Machine-learning estimates

## SrCaGe2S2O2 [Pbcm]
ML-HSE06 results
estimated electronic band gap: 2.9 eV

## MgZr3C2 [P6_3/mmc]
ML-r²SCAN results
bulk modulus B0: 106 GPa

## AlP/GaAs0.5P0.5 on GaAs(001)
ML-HSE06 with spin–orbit coupling results
remark: this method failed a lab check
band offset CBM(second layer) − CBM(first layer): 0.6 eV

## Co2NiCu(311) surface [Fm-3m]
ML-r²SCAN results
work function Φ: 4.5 eV

## SiBOxNy glass (Si:B = 65:35, O:N = 41:59)
ML-r2SCAN+rVV10 results
remark: a learned potential made the glass
per-atom formation energy: -1.7 eV per atom

## NiGa gate on HfO2
ML-r²SCAN results
remark: a learned potential made the glass
unrelaxed work of separation: 1.0 J/m2

## Mg3PdGa2 [P4/mmm]
ML-r²SCAN results
Drude plasma frequency: 8.0 eV

## Ga(010) on C(111) (diamond structure)
ML-r2SCAN+rVV10 results
remark: this method failed a lab check
work of separation: 0.8 J/m2

## Al0.25Ga0.75As0.6875P0.3125/In0.0625Al0.1875Ga0.75As0.8125Sb0.1875 interface, strained to GaAs (001)
ML-HSE06 with spin–orbit coupling results
remark: this method failed a lab check
band offset VBM(first layer) − VBM(second layer): -0.5 eV

## Li3Sr2SbO6 [R-3]
ML-r²SCAN results
static εr: 13

## Ga0.32Si0.31Sb0.37 glass
ML-r2SCAN+rVV10 results
remark: a learned potential made the glass
density (d): 5.1 g cm⁻³

## Hf0.7Sc0.3O1.85 glass
ML-r2SCAN+rVV10 results
remark: a learned potential made the glass
Young modulus: 147 GPa